Machine-learning estimates, not calculations

Q: What does ML-HSE06 give for Cr at an interstitial site in the first coordination shell of Zr substituting for Ti in rutile TiO2 (space group P42/mnm) (remark: shallow levels aren't counted)?
A: The +3/+2 charge-state transition energy above the VBM is 1.64 eV.

Q: What does estimated HSE06 give for a complex of the In-on-Al substitution and a single C interstitial at nearest-neighbour separation in θ-Al2O3 (space group C2/m) (remark: shallow levels aren't counted)?
A: The E(+2/+1) − E_VBM is 1.73 eV.